Estimated by a model fitted to DFT

- monoclinic HfO$_{2}$, interstitial iron diffusion, charge state +1: ML-HSE migration barrier 2.87 eV
- zinc-blende ZnSe, interstitial niobium diffusion, charge state +5: ML-predicted r²SCAN migration barrier 1.87 eV